Machine-learning estimates, not calculations

{"compound": "PtSn2(111) grown on HfC(100)", "method": "estimated r2SCAN+rVV10", "work of separation [J/m²]": 1.08}
{"compound": "B13C2(0001) grown on LaMg(110)", "method": "estimated r2SCAN+rVV10", "work of separation [J/m²]": 3.26}
{"compound": "P63/mmc Ti2GaC(0001) on P-6m2 MoP(0001)", "method": "estimated r2SCAN+rVV10", "work of separation [J/m²]": 4.93}
{"compound": "SrPd5(0001) grown on Ca4As2O(001)", "method": "estimated r2SCAN+rVV10", "remark": "this method failed a lab check: work of separation", "work of separation [J/m²]": 2.25}
{"compound": "Pm-3m Po(100) on P-3m1 ZrSe2(0001)", "method": "estimated r2SCAN+rVV10", "remark": "this method failed a lab check: work of separation", "work of separation [J/m²]": 0.45}
{"compound": "SrMg2Sb2(10-11) grown on ZnF2(101)", "method": "estimated r2SCAN+rVV10", "work of separation [J/m²]": 0.94}
{"compound": "Y2C(10-14) grown on AlN(11-20)", "method": "estimated r2SCAN+rVV10", "remark": "this method failed a lab check: work of separation", "work of separation [J/m²]": 3.07}
{"compound": "Li3As(0001) grown on Al4C3(0001)", "method": "estimated r2SCAN+rVV10", "work of separation [J/m²]": 0.66}
{"compound": "CsAu(100) grown on PtGeSe(100)", "method": "estimated r2SCAN+rVV10", "work of separation [J/m²]": 1.11}
{"compound": "C2/m Hf2Te(100) on Fd-3m C(110)", "method": "estimated r2SCAN+rVV10", "remark": "this method failed a lab check: work of separation", "work of separation [J/m²]": 3.21}
{"compound": "MgB2(10-11) grown on Dy(0001)", "method": "estimated r2SCAN+rVV10", "work of separation [J/m²]": 2.82}
{"compound": "V2GaC(0001) grown on orthorhombic BaTiO3(100)", "method": "estimated r2SCAN+rVV10", "remark": "this method failed a lab check: work of separation", "work of separation [J/m²]": 3.09}
{"compound": "InSb(110) grown on Sr2TiO4(001)", "method": "estimated r2SCAN+rVV10", "work of separation [J/m²]": 0.43}
{"compound": "Im-3m Ta(100) on P42/m PdS(001)", "method": "estimated r2SCAN+rVV10", "remark": "this method failed a lab check: work of separation", "work of separation [J/m²]": 4.34}
{"compound": "La10Si8O3(10-10) grown on BaMg2As2(10-11)", "method": "estimated r2SCAN+rVV10", "remark": "this method failed a lab check: work of separation", "work of separation [J/m²]": 1.06}
{"compound": "P42/nmc ZrO2(100) on P42/mnm FeGa3(101)", "method": "estimated r2SCAN+rVV10", "work of separation [J/m²]": 1.44}
{"compound": "V(110)/Ta-terminated CuAl2-structured Ta2B(001)", "method": "estimated r2SCAN+rVV10", "remark": "this method has passed no lab check, and failed one on pairs that react", "work of separation [J/m²]": 5.01}
{"compound": "Sc2Te3(001) grown on KTbS2(10-14)", "method": "estimated r2SCAN+rVV10", "work of separation [J/m²]": 0.54}
{"compound": "PtGe(001) grown on CoPt(001)", "method": "estimated r2SCAN+rVV10", "work of separation [J/m²]": 3.13}
{"compound": "Fd-3m PrMg2(110) on P21/m HfS3(001)", "method": "estimated r2SCAN+rVV10", "remark": "this method failed a lab check: work of separation", "work of separation [J/m²]": 2.11}
{"compound": "PtIn2(111) grown on CoGa3(111)", "method": "estimated r2SCAN+rVV10", "work of separation [J/m²]": 1.67}
{"compound": "Ca4As2O(001) grown on CsHgF3(100)", "method": "estimated r2SCAN+rVV10", "work of separation [J/m²]": 2.57}
{"compound": "HfMo2(110) grown on CeO2(110)", "method": "estimated r2SCAN+rVV10", "remark": "this method failed a lab check: work of separation", "work of separation [J/m²]": 3.49}
{"compound": "TaSi2(0001) grown on ScPd3(111)", "method": "estimated r2SCAN+rVV10", "work of separation [J/m²]": 3.96}